Estimated by a model fitted to DFT

Fm-3m AgCl(110) on Cmc21 Bi2GeO5(100) | estimated r²SCAN+rVV10 | work of separation (WoS): 0.86 J/m^2
P63/mmc Ho(10-11) on P63/mmc Mg(0001) | estimated r²SCAN+rVV10 | work of separation (WoS): 1.76 J/m^2
Pa-3 PtP2(100) on P-4m2 AlGaAs2(001) [zincblende (100)] | estimated r²SCAN+rVV10 | work of separation (WoS): 1.51 J/m^2
Fm-3m Co2FeAl(100) on Immm K2PtS2(011) | estimated r²SCAN+rVV10 (remark: this method failed a lab check: work of separation) | work of separation (WoS): 1.35 J/m^2